# Output of a DFT surrogate for known or invented materials

Crystal & Space group & Case & Method & Remark & Result \\
\hline
Mn2BiTe & P4/nmm & - & ML-r²SCAN+rVV10 & - & ΔH$_f$ -0.20 eV/atom \\
K$_4$Na$_2$Ta$_3$O$_{13}$ & #193 & - & ML-PBEsol + spin-orbit coupling & - & resistivity ρ at 300 K 105 μΩ·cm \\
MgO(001) covered by Pd(111) & - & - & ML-r²SCAN+rVV10 with HSE06 band edges & - & electron injection barrier 4.13 eV \\
MgGa$_2$O$_4$(001) covered by Sn(100) & - & - & ML-r²SCAN+rVV10 with HSE06 band edges & - & electron injection barrier 1.48 eV \\
AgHgAlTe$_3$ & #8 & - & ML-r²SCAN and r²SCAN+rVV10 & - & electronic contribution to the dielectric constant 9.5 \\
Ti$_3$O$_4$ & #4 & - & ML-hybrid DFT (HSE06) & - & ΔH$_f$ -3.01 eV/atom \\
hexagonal CaAgP(10$\bar{1}$0)/tetragonal ZnP$_2$(001) stack & - & - & ML-r²SCAN+rVV10 & this method failed a lab check & work of separation (WoS) 1.22 J m⁻² \\
PbHf$_{0.75}$Sn$_{0.25}$O$_3$/Sr$_{0.5}$Ca$_{0.5}$HfO$_3$ heterojunction, (001) orientation, at the in-plane lattice constant of KNbO$_3$ & - & - & an ML model of a dielectric-dependent hybrid + spin-orbit coupling & this method failed a lab check & valence band step from Sr$_{0.5}$Ca$_{0.5}$HfO$_3$ to PbHf$_{0.75}$Sn$_{0.25}$O$_3$ 1.05 eV \\
KAc$_3$SiTe$_3$ & #160 & - & ML-r²SCAN+rVV10 & - & ΔH$_f$ -1.49 eV/atom \\
amorphous Si69K20Na11 oxide & - & - & ML-DFT (r2SCAN) & a learned potential made the glass & ε$_s$ 5.41 \\
W$_5$Os$_2$Ir$_5$ & #164 & - & ML-DFT (r2SCAN) & - & estimated electronic band gap 0.00 eV \\
La$_2$Mg$_4$Ag$_5$Sn$_4$Pd(110) surface & #59 & - & ML-DFT (r2SCAN) & - & vacuum work function 3.82 eV \\
Mn$_2$Fe$_4$Ge$_2$C & #69 & - & ML-DFT (r2SCAN) & - & ħω_p (r²SCAN) 2.34 eV \\
Zr$_3$Zn$_3$Co$_4$Ni$_3$Ru$_5$ & #129 & - & ML-DFT (r2SCAN) & - & free-carrier plasma frequency 2.88 eV \\
amorphous Al82Si18 oxide & - & - & ML-r²SCAN+rVV10 & a learned potential made the glass & formation energy E$_f$ -3.16 eV/atom \\
cubic BP(110) contacted by orthorhombic TiGe$_2$(111) & - & - & ML-r²SCAN+rVV10 with HSE06 band edges & this method failed a lab check & electron injection barrier 1.18 eV \\
Ca$_3$Sc$_4$O$_9$ & #12 & - & ML-hybrid DFT (HSE06) & - & static dielectric constant ε$_0$ 22.6 \\
BaInSiAgGeP$_6$ & #1 & - & ML-DFT (r2SCAN) & - & modulus of rigidity 33.6 GPa \\
ordered AlAs$_{0.5}$Sb$_{0.5}$ & #115 & As monovacancy, at the allowed chemical potentials that minimize its formation energy & ML-r²SCAN with HSE06 band edges & further charges may be stable & formation energy (E$_F$ = E$_g$/2) 2.83 eV \\
Sc$_3$Ni$_7$Si$_2$ & #166 & - & ML-DFT (r2SCAN) & - & incompressibility 163 GPa \\
germanium-antimony-selenium glass (12 at.% Ge, 28 at.% Sb and 60 at.% Se) & - & - & ML-r²SCAN+D3 & a learned potential made the glass & estimated electronic band gap ignoring tail states 1.61 eV \\
Zr$_4$Sc$_5$Ti$_4$Mo$_3$Ru$_6$ & #186 & - & ML-DFT (r2SCAN) & - & incompressibility 148 GPa \\
BPS$_4$ (boron thiophosphate) & #82 & native S interstitial & an ML model of the study of a defect (r²SCAN+rVV10, against HSE06's band edges) & further charges may be stable & E$_{form}$ (mid-gap Fermi level, growth conditions favoring the defect) 1.70 eV \\
In$_{0.3125}$Al$_{0.5625}$Ga$_{0.125}$N/GaN heterojunction, (0001) orientation, at the in-plane lattice constant of Al$_{0.1875}$Ga$_{0.8125}$N & - & - & ML-HSE06 + spin-orbit coupling & this method failed a lab check & valence band step from GaN to In$_{0.3125}$Al$_{0.5625}$Ga$_{0.125}$N 0.07 eV \\